Machine-learning estimates for known or invented materials (not first-principles results).

When substitutional Fe on the Zn site in monoclinic zinc metasilicate (C2/c) is calculated with ML-r2SCAN with HSE06 band edges (remark: further charges may be stable), the transition level above valence band (+1/0) is 3.0 eV.

When substitutional Ni on the Ga site in cubic ordered In1.5Ga0.5O3 (Ia-3) is calculated with ML-DD-RSH-CAM (remark: further charges may be stable), the transition level above valence band (+1/0) is 1.0 eV.

When substitutional As on the Sb site in half-Heusler TmPtSb is calculated with ML-DD-RSH-CAM (remark: further charges may be stable; 4f levels left out), the transition level above valence band (+1/0) is 0.0 eV.

We ran ML-hybrid DFT (HSE06) on Au on Sc's site in Sc3GaTe6 (Cmc21) (remark: further charges may be stable) and found that its transition level above valence band (+1/0) is 0.0 eV.